Surrogate-model predictions

* P63/mmc BaNiO3(11-20) on R-3m KNdTe2(10-14): ML-r2SCAN+rVV10 interface separation energy 1.35 J m⁻²
* HfRu(110) (Pm$\bar{3}$m) with a ScSi(001) (Cmcm) overlayer: ML-r2SCAN+rVV10 interface separation energy 3.07 J m⁻²
* ZnP$_{2}$(001) (P4$_{3}$2$_{1}$2) with a Nb$_{5}$Si$_{3}$(100) (I4/mcm) overlayer: ML-r2SCAN+rVV10 (remark: this method failed a lab check: work of separation) interface separation energy 2.32 J m⁻²
* InTaO$_{4}$(010) (P2/c) with a PbSb$_{2}$O$_{6}$(10$\bar{1}$1) (P$\bar{3}$1m) overlayer: ML-r2SCAN+rVV10 interface separation energy 1.39 J m⁻²
* YB$_{2}$(10$\bar{1}$1) (aluminium diboride structure)–Bi(0001) interface: ML-r2SCAN+rVV10 (remark: this method has passed no lab check, and failed one on pairs that react) work of interfacial separation per unit area 1.26 J m⁻²
* AuSn(10$\bar{1}$0) (P6$_{3}$/mmc) with a Ta$_{3}$B$_{2}$(100) (P4/mbm) overlayer: ML-r2SCAN+rVV10 interface separation energy 2.73 J m⁻²
* P-4m2 AlGaAs2(100) [zincblende (110)] on P-3m1 La2O3(0001): ML-r2SCAN+rVV10 interface separation energy 0.98 J m⁻²
* MoP(10$\bar{1}$0) (P$\bar{6}$m2) with a ThTe(110) (Pm$\bar{3}$m) overlayer: ML-r2SCAN+rVV10 interface separation energy 2.76 J m⁻²
* SrSb$_{2}$O$_{6}$(11$\bar{2}$0) (P$\bar{3}$1m) with a MoS$_{2}$(0001) (R3m) overlayer: ML-r2SCAN+rVV10 interface separation energy 0.34 J m⁻²
* Cs$_{2}$ZrCl$_{6}$(100) (Fm$\bar{3}$m) with a CsH(100) (Fm$\bar{3}$m) overlayer: ML-r2SCAN+rVV10 interface separation energy 0.19 J m⁻²
* CaHBr(001) (P4/nmm) with an IrSi(011) (Pnma) overlayer: ML-r2SCAN+rVV10 (remark: this method failed a lab check: work of separation) interface separation energy 0.29 J m⁻²
* BaSe(100) (Fm$\bar{3}$m) with a Pt$_{5}$Se$_{4}$(001) (P2$_{1}$/c) overlayer: ML-r2SCAN+rVV10 (remark: this method failed a lab check: work of separation) interface separation energy 0.71 J m⁻²
* P213 RhSi(110) on Pm-3m TiRe(110): ML-r2SCAN+rVV10 interface separation energy 4.22 J m⁻²
* WB(001) (I4$_{1}$/amd) with an IrGe$_{4}$(10$\bar{1}$1) (P3$_{1}$21) overlayer: ML-r2SCAN+rVV10 interface separation energy 2.35 J m⁻²
* I4/mmm Ba2HfS4(101) on P4mm BaTiO3(100): ML-r2SCAN+rVV10 interface separation energy 0.84 J m⁻²
* HfRu(111) (Pm$\bar{3}$m) with a Mo(100) (Im$\bar{3}$m) overlayer: ML-r2SCAN+rVV10 interface separation energy 4.88 J m⁻²
* Cs$_{2}$P$_{3}$(001) (Fmmm) with a HgCdO$_{2}$(11$\bar{1}$) (C2/m) overlayer: ML-r2SCAN+rVV10 interface separation energy 0.49 J m⁻²
* CuPd(110) on SrO(110) (rock salt structure): ML-r2SCAN+rVV10 (remark: this method failed a lab check: a work of adhesion's change between two substrates) work of interfacial separation per unit area 1.51 J m⁻²
* MnTe(10$\bar{1}$2) (P6$_{3}$/mmc) with a CuCl(110) (F$\bar{4}$3m) overlayer: ML-r2SCAN+rVV10 interface separation energy 0.43 J m⁻²
* OsB$_{2}$(210) (ruthenium diboride structure)–Ti(0001) interface: ML-r2SCAN+rVV10 (remark: this method has passed no lab check, and failed one on pairs that react) work of interfacial separation per unit area 5.1 J m⁻²
* TiW(100) (Fd$\bar{3}$m) [bcc (100)] with a TiAl$_{3}$(101) (I4/mmm) overlayer: ML-r2SCAN+rVV10 interface separation energy 3.72 J m⁻²
* YbIn(100) (Pm$\bar{3}$m) with a NbO(100) (Pm$\bar{3}$m) overlayer: ML-r2SCAN+rVV10 interface separation energy 2.6 J m⁻²
* Mo$_{3}$Ga(100) (Pm$\bar{3}$n) with a Ta$_{2}$AlC(0001) (P6$_{3}$/mmc) overlayer: ML-r2SCAN+rVV10 interface separation energy 4.96 J m⁻²
* Sr(111) on Ti-ended Ti2SC(0001) (211 MAX structure): ML-r2SCAN+rVV10 (remark: this method has passed no lab check, and failed one on pairs that react) work of interfacial separation per unit area 1.68 J m⁻²